Learned estimates of DFT results for materials that may not exist (not calculations).

LaCa₃ (Fm-3m), Ca–La antisite pair, charge: 0 by ML-r2SCAN meta-GGA => total energy change on exchanging the positions of two nearby atoms 0.05 eV
Cs3NaPb4 (Cmcm) by ML-r2SCAN meta-GGA => CBM effective mass 0.41 m0
MgBiO₃ (R3) by ML-r2SCAN meta-GGA => bulk modulus B 122 GPa
Li₃FeO₃ (Pnma) by ML-PBEsol+U (remark: without LO-TO splitting) => highest optical phonon frequency at Γ 719 cm⁻¹
Mg₃PdIn (C2/m), (010) face by ML-r2SCAN meta-GGA => E_surf 0.87 J/m2
La₅Pb₃N (P6₃/mcm) by ML-r2SCAN meta-GGA => heat of formation -1.02 eV/atom
Sc3O2F5 (Pnma), (001) surface by ML-r2SCAN meta-GGA => E_surf 0.80 J/m2
ordered TlSbTe₀.₂₅S₁.₇₅ (P1) by ML-r2SCAN meta-GGA => bulk modulus B 16.6 GPa
Fm-3m NaBr(100) on F-43m InP(110) by ML-r2SCAN+rVV10 with HSE06 band edges => valence band discontinuity ΔEv (positive if higher in NaBr) -2.11 eV
amorphous 54HfO₂-25.5Al₂O₃-20.4La₂O₃ (mol%) by ML-r2SCAN+rVV10 (remark: a learned potential made the glass) => elastic modulus (E) 117 GPa
RhSnBi2 (I-42d), (112) surface by ML-r2SCAN meta-GGA => E_surf 0.49 J/m2
a-Hf$_{0.67}$Al$_{0.26}$La$_{0.07}$O$_{x}$N$_{y}$ (N/(N+O) = 0.24) by ML-r2SCAN+rVV10 (remark: a learned potential made the glass) => elastic modulus (E) 151 GPa
ZnGaCo3Si2 (Cm), (100) surface by ML-r2SCAN meta-GGA => workfunction 4.58 eV
Sc₃BeN₄ (Immm) by ML-r2SCAN meta-GGA => bulk modulus B 196 GPa
RbInHCO₄ (P-1), (121) face, from the bulk band edges by ML-HSE06 hybrid DFT => IP 6.64 eV
BaNi₃Se₄ (C2/m), (11-1) face by ML-RPBE => RPBE ΔE_ads(*N) 1.81 eV